Crystal	Symmetry	Case	Theory	Ionization potential [eV]
Ag2CrF5	Immm	(031) surface, from the bulk band edges	ML-r2SCAN+U	6.61
Mg2SSe2Zn	Cmc21	(100) face, from the bulk band edges	ML-r2SCAN+rVV10	6.55
Sb2OSe2	P-1	(10-1) surface, from the bulk band edges	ML-r2SCAN+rVV10	5.24
Be10Cd2S3Se9	R-3	(21-31) face, from the bulk band edges	ML-r2SCAN meta-GGA	6.06
Al2S4Zn	Cc	(11-1) face, from the bulk band edges	ML-r2SCAN+rVV10	7.03
Zn(H2MoO4)2(HMoO4)2	P-1	(001) surface, from the bulk band edges	ML-HSE06 hybrid DFT	8.96
YScZrO5	P21/c	(110) surface, from the bulk band edges	ML-HSE06 hybrid DFT	7.08
CaCeN2	Pmmn	(001) surface, from the bulk band edges	ML-r2SCAN meta-GGA	2.68